{"formula": "CsF(100) (Fm3̄m) with a Zr₃GeO₈(001) (I4̄2m) overlayer", "xc": "ML-r2SCAN+rVV10", "remark": "this method failed a lab check", "work of separation [J/m2]": 0.6}
{"formula": "NbNi₂", "sg": "Fd3̄m", "xc": "ML-r2SCAN meta-GGA", "elastic shear modulus [GPa]": 107}
{"formula": "SrInAlO₄", "sg": "Pnma", "case": "(110) slab", "xc": "an ML model of the study of adsorption in HSE06 (starting from r2SCAN's structures)", "OH adsorption energy (HSE06) [eV]": 0.8}
{"formula": "Ho₄BS₃", "sg": "R3̄m", "xc": "ML-r2SCAN meta-GGA", "incompressibility [GPa]": 94}
{"formula": "α-Cr", "case": "isolated Ba solute atom", "xc": "ML-r2SCAN meta-GGA", "solution enthalpy referenced to the pure solute element [eV]": 6.5}
{"formula": "Ni₂Ge", "sg": "P6̄2m", "xc": "ML-r2SCAN, quasi-harmonic to first order", "mean linear thermal expansion coefficient at 300 K from r2SCAN [×10⁻⁶ K⁻¹]": 14}
{"formula": "Hf(101̄0) (P6₃/mmc)/SrIn₂O₄(001) (Pnma)", "xc": "ML-r2SCAN+rVV10 with HSE06 band edges", "remark": "this method failed a lab check", "electron barrier height [eV]": -0.2}
{"formula": "amorphous La68Nb19Ti13 oxide", "xc": "ML-r2SCAN+rVV10", "remark": "a learned potential made the glass", "tensile modulus [GPa]": 83}
{"formula": "SrSn₃S₄", "sg": "R3̄m", "xc": "ML-optB86b-vdW", "formation energy per atom [eV atom⁻¹]": -0.9}
{"formula": "PbErCuSe3", "sg": "Pnma", "case": "(101) surface", "xc": "ML-r2SCAN meta-GGA", "remark": "4f levels left out", "E_vac − E_VBM [eV]": 4.6}
{"formula": "Ti₂AlN(0001) (P6₃/mmc)/AcCl₃(112̄0) (P6₃/m)", "xc": "ML-r2SCAN+rVV10 with HSE06 band edges", "remark": "this method failed a lab check", "electron barrier height [eV]": 1.5}
{"formula": "La₂O₃", "sg": "Ia3̄", "case": "F atom occupying an O lattice site, growth conditions giving the lowest defect formation energy", "xc": "ML-r2SCAN with HSE06 band edges", "remark": "further charges may be stable", "E_form (EF at midgap) [eV]": -1.5}